Machine-learning estimates, not calculations

cadmium telluride (CdTe), (Br(Te) + I(Te)) complex by surrogate HSE06 hybrid DFT → E_b (> 0 is attractive) for Fermi level at the valence band maximum -0.18 eV
hafnium dioxide (HfO2) (Pca2_1), (I(O) + Ti(Hf)) complex by ML-estimated HSE06 hybrid DFT → E_b (> 0 is attractive) for Fermi level at the conduction band minimum 0.69 eV
monoclinic ZrO2 (P21/c), Al on Zr's site next to S on O's site by surrogate HSE06 hybrid DFT → E_b (> 0 is attractive) for (Al(Zr)-S(O))^5+ from Al(Zr)^- + S(O)^6+ 3.43 eV
zircon-type hafnium orthosilicate (I4_1/amd), migration of the vanadium interstitial, q=+3 by surrogate HSE06 hybrid DFT → migration barrier 0.75 eV
silicon (Si), (B(Si) + Li(i)) complex by ML-estimated HSE06 hybrid DFT → E_b (> 0 is attractive) for Fermi level at the valence band maximum 0.34 eV
zinc(II) oxide (ZnO), (P(O) + V(Zn)) complex by ML-predicted HSE06 hybrid DFT (remark: shallow levels aren't counted) → (3+/2+) triple donor level above the valence band 1.08 eV
4H-SiC (P63mc), Al on C's site next to As on Si's site by estimated HSE06 hybrid DFT → E_b (> 0 is attractive) for (Al(C)-As(Si))^+ from Al(C)^0 + As(Si)^+ 0.77 eV
germanium (Ge), migration of the ruthenium interstitial, q=0 by ML-r2SCAN meta-GGA → migration barrier 0.74 eV